Predictions of a model fitted to DFT:

According to ML-r²SCAN+rVV10, PdTe2/1L-GaS has a work of separation without relaxation of 0.22 J/m^2.

At the ML-r²SCAN+rVV10 level, amorphous B67Al33 oxide (remark: a learned potential made the glass) shows an energy of formation from the elements of -2.73 eV/atom.